| crystal | space group | method | wavenumber of the most intense infrared band [cm^-1] |
|---|---|---|---|
| In2IrO5 | C2/m | ML-r2SCAN | 531 |
| AlRuO3 | Pnma | ML-PBEsol+U | 584 |
| LiYTi2O6 | Pmc21 | ML-r2SCAN and HSE06 | 298 |
| PbTaCl7 | C2/m | ML-r2SCAN+rVV10 and r2SCAN | 273 |
| Y3Sc3Tc2Mo4O25 | I-4m2 | ML-r2SCAN+U and HSE06 | 628 |
| Sr2PO4Cl | Pbcm | ML-r2SCAN | 1047 |
| BaMn2Si2Pd2Se2S6 | P1 | ML-r2SCAN | 508 |
| Rb2Pt3HfS6 | P1 | ML-r2SCAN+rVV10 and PBEsol+U | 281 |